Neural-network predictions for materials that may not exist (not first-principles results).

compound; functional; remark; work of separation [J/m²]
cubic MgAl2O4 (100) grown on cubic HfN (100); ML-r2SCAN+rVV10; this method failed a lab check; 2.66